Q: What does ML-HSE06 give for the (10-10) surface of InGaO3 in P63/mmc (from the bulk band edges)?
A: The ionization potential (IP) is 7.23 eV.

Task: estimate the ML-r2SCAN result for the (111) surface of Ca2Zn4Ga3Ge in P-4m2.
Answer: E_surf 0.89 J m-2

Task: estimate the ML-r²SCAN+rVV10 result for IBr in P21/c.
Answer: hole effective mass 1.96 m_0

Q: What does ML-HSE06 give for amorphous Si72Ta15Al13 oxide (remark: a learned potential made the glass)?
A: The predicted E_g including tail states is 5.12 eV.